Properties predicted by machine learning for possibly hypothetical materials (not simulated directly)

| Formula | Symmetry | System | Method | Remark | Result |
|---|---|---|---|---|---|
| P63/mmc PtSn(10-11) on C2/c BiO2(100) | - | - | ML-r2SCAN+rVV10 | this method failed a lab check | work of separation 1.5 J/m² |
| Te3CdO6 | P2/m | (110) facet, from the bulk band edges | ML-r2SCAN | - | ionization potential 5.9 eV |
| CoAl(110) bonded to V-terminated V3Si(001) (A15 type) | - | - | ML-r2SCAN+rVV10 | this method failed a lab check | work of separation 4.0 J/m² |
| Ca2NF | Fdd2 | 300 K | ML-r2SCAN | - | isotopically pure lattice thermal conductivity 4 W/(m K) |
| Sc4LiPt2S | R-3m | - | ML-r2SCAN | - | shear modulus 38 GPa |
| Ca3ZnAl4Te10 | C2/m | - | ML-r2SCAN | - | static permittivity 13 |
| Pnma SrZrO3(010) on Pnna GeAsSe(001) | - | - | ML-r2SCAN+rVV10 with HSE06 band edges | - | valence offset (film less substrate) -0.3 eV |
| Ag(001) bonded to Al-terminated Nb2AlC(0001) (211 MAX type) | - | - | ML-r2SCAN+rVV10 | this method failed a lab check | work of separation 2.7 J/m² |
| MgAgAlTe3 | P21/m | - | ML-r2SCAN+rVV10 | - | hole mass 0.5 m_e |
| ScInF6 | R-3 | (0001) facet, from the bulk band edges | ML-HSE06 | - | ionization potential 12.1 eV |
| PdSe in bilayer form | - | - | ML-r2SCAN+rVV10 | this method failed a lab check | work of separation 0.57 J/m² |
| amorphous tin aluminum indium oxide (Al/(Sn+Al+In) = 0.37, In/(Sn+Al+In) = 0.26) | - | - | ML-r2SCAN+rVV10 | a learned potential made the glass | density 5.6 g/cm³ |
| amorphous hafnium aluminum lanthanum silicon oxide (Al/(Hf+Al+La+Si) = 0.42, La/(Hf+Al+La+Si) = 0.08, Si/(Hf+Al+La+Si) = 0.06) | - | - | ML-r2SCAN+rVV10 | a learned potential made the glass | Young's modulus 136 GPa |
| P42/mnm MoO2(101) on F-43m CdS(111)A | - | - | ML-r2SCAN+rVV10 with HSE06 band edges | this method failed a lab check | electron barrier 0.1 eV |
| film of CaAgAs(10-10) [P-62m] on GeTe(100) [Fm-3m] | - | - | ML-r2SCAN+rVV10 | this method failed a lab check | work of separation 1.1 J/m² |
| Hf4Ta3Mn3O20 | P-1 | - | ML-r2SCAN | - | electronic permittivity 5.4 |